Approximate values: calculated results with some random noise added.

For reference, the approximate DFT (r2SCAN) segregation energy per defect for a Ru (10$\bar{1}$3) grain boundary with interstitial C at site 1 and substitutional S at the loose site is about -1.33 eV.
The entry for P$_{i}$ migration in cubic Y$_{3}$Al$_{5}$O$_{12}$ (Ia$\bar{3}$d, garnet, q = +5) records the approximate hybrid DFT (HSE06) migration energy (E$_{m}$) for three-dimensional transport as 2.86 eV.
Within approximate DFT (r2SCAN), the lowest site segregation energy ΔE$_{seg}$ for the Ag host with Mg solute at T = 750 K comes to about -0.1 eV.
With the approximate hybrid DFT (HSE06) functional, the metastable (−3/−4) level relative to the valence band maximum for a pair made of a substitutional silicon impurity at the hafnium site and a hafnium vacancy in orthorhombic HfO$_{2}$ (Pca2$_{1}$) (remark: Si_Hf–v_Hf(-4) may not be converged) works out to 1.8 eV.
For C on Si's site next to Sb on Si's site in diamond cubic Si (Fd-3m), we find the approximate hybrid DFT (HSE06) (0/−1) level's depth below the conduction band minimum to be 0.22 eV.
Going by approximate r²SCAN+rVV10 with HSE06 band edges, the conduction-band offset (WSTe minus phosphorene) for 1L-WSTe/1L-phosphorene should be 1.0 eV.
For the (0 0 1) in-plane migration barrier of Ca migration by the interstitial mechanism in WSe2 (P63/mmc, bulk 2H, charge +2) (remark: r2SCAN's barrier changed by -0.26 eV from the smaller supercell to the larger, so it may not be converged in the cell's size), approximate hybrid DFT (HSE06) yields 1.80 eV.
If you need the (0/−1) level's depth below the conduction band minimum for a carbon vacancy in 4H-SiC (P6$_{3}$mc), approximate hybrid DFT (HSE06) gives about 0.41 eV.
For the rhenium (10$\bar{1}$0)/single-layer molybdenum disulfide junction, we find the approximate r²SCAN+rVV10 unrelaxed work of separation W$_{sep}$ to be 1.79 J/m².
As for an iridium contact to beryllium telluride (001) (remark: this method failed a lab check: a barrier's change between two contacts on one III–V crystal; this method failed a lab check: a barrier's change between two nitrides or other such compounds on Si or Ge), the n-type SBH with approximate r²SCAN with HSE06 band edges comes out at about 2.12 eV.
Here the valence-band offset (ZnO minus GdVO$_{4}$) for a film of zinc oxide (10$\bar{1}$0) on gadolinium vanadate (110) (remark: 4f levels left out) is given by approximate r²SCAN+rVV10 with HSE06 band edges as about 1.1 eV.
Approximate hybrid DFT (HSE06) | a pair made of a substitutional silicon impurity at the indium site and a substitutional zinc impurity at the gallium site in CuAu-I ordered In$_{0.5}$Ga$_{0.5}$As (atomically ordered alloy) | pairing energy (neutral pair from neutral constituents, positive means attraction) | about 1.12 eV
Going by approximate HSE06 + spin-orbit coupling, the valence-band offset (InAs minus In$_{0.875}$Al$_{0.125}$As$_{0.5625}$P$_{0.4375}$) for an indium arsenide/In$_{0.875}$Al$_{0.125}$As$_{0.5625}$P$_{0.4375}$ heterostructure on InAs(001) should be 0.10 eV.
The migration energy (E$_{m}$) for three-dimensional transport for B migration by the interstitial mechanism in Au (Fm-3m, fcc), according to approximate DFT (r2SCAN), is about 0.27 eV.
Next is Mn migration by the vacancy mechanism in Pt (Fm-3m, fcc, on Pt's site, paired with a vacancy of Pt) (remark: In r2SCAN the guest polarises the host, so that the supercell has 16 Bohr magnetons at the lowest form, and 8 at the saddle), where approximate DFT (r2SCAN) puts the highest transition state energy for dopant hopping at about 1.04 eV.
